Estimated by a model fitted to DFT

rock-salt NbN(100)/hexagonal TiSe(10-10) interface | ML-estimated r2SCAN+rVV10 | work of separation: 0.96 J/m²
tetragonal Fe<sub>2</sub>B(001)/cubic SrTe(100) interface | ML-estimated r2SCAN+rVV10 (remark: this method failed a lab check: work of separation) | work of separation: 1.27 J/m²
Sr(001) on Sc2Si2O7(110) (thortveitite structure) | ML-estimated r2SCAN+rVV10 (remark: this method failed a lab check: a work of adhesion's change between two substrates) | work of separation: 0.71 J/m²
Pnnm Zr2Se(100) on P63/mmc CaIn2P2(0001) | ML-estimated r2SCAN+rVV10 (remark: this method failed a lab check: work of separation) | work of separation: 1.55 J/m²